Estimates, from a fitted model

Columns: ML-estimated hardness [GPa]; ML-estimated volume per atom V₀ [Å³]; ML-estimated coefficient of thermal conductivity [W/(m K)]; ML-estimated heat of formation [eV/atom]; ML-estimated modulus of elasticity [GPa]
AuI7Te, 0.64 40.6 0.47 -0.11 16.4
Ag2GdMn2, 2.18 19.86 16 -0.12 82
Fe2InZr, 6.7 16.05 11 -0.26 170
RuSn2Zn2, 4.62 18.65 15 -0.21 132
Er0.75Pr0.25, 0.60 31.1 8 -0.08 59
NiSi4Tb, 8.5 16.23 26 -0.56 189
BaGa2S6Sn, 3.78 24.4 0.9 -1.16 52
FI, 1.11 25.2 1.2 -0.87 18.9